To the reader: each result here is what a machine-learned model estimates the named functional would give, not a calculation or measurement. Some random noise has been added.

The short answer is that the estimated hybrid DFT (HSE06) complex binding energy for neutral defects (energy released on pairing) for a pair made of a S substitutional on O and vanadium in an interstitial position in zircon-type HfSiO4 is 0.6 eV.
Modelling interstitial Mn next to interstitial Ru in 2H-WSe2 (P63/mmc) with estimated hybrid DFT (HSE06), one finds that the binding energy for neutral pair from neutral constituents (energy released on pairing) is 1.6 eV.
Method: estimated hybrid DFT (HSE06); property: pairing energy (neutral pair from neutral constituents, positive means attraction); structure: the V(Cd)-Ti(Cd) associate in zinc-blende cadmium telluride; value: 1.9 eV.
Modelling a Si dopant on a Ge site next to Zn at an interstitial site in α-quartz GeO2 (P3121) with estimated hybrid DFT (HSE06), one finds that the binding energy (positive if they attract) (between neutral defects) is about 0.9 eV.
The short answer is that the estimated hybrid DFT (HSE06) binding energy (neutral defects, positive = bound) for the Agᵢ-Sᵢ complex in 3C-carborundum (F4̄3m) is about 2.39 eV.
In the case of the sulfur–tantalum complex (S_As–Taᵢ) in CuAu-type In₀.₅Ga₀.₅As (compositionally ordered alloy), the binding energy (positive = bound) for neutral pair from neutral constituents from estimated hybrid DFT (HSE06) is 0.29 eV.
